Estimates for ideal, clean interfaces

Q: What does ML-estimated r²SCAN+rVV10 give for Hf (0001) bonded to TiAl-ended Ti3AlN (111) (remark: this method has passed no lab check, and failed one on pairs that react)?
A: The interface separation energy is 3.95 J/m².

Q: What does ML-estimated r²SCAN+rVV10 give for Fm-3m Cu(100) on Pm-3m LaCd(100)?
A: The work of separation per unit area is 2.48 J/m².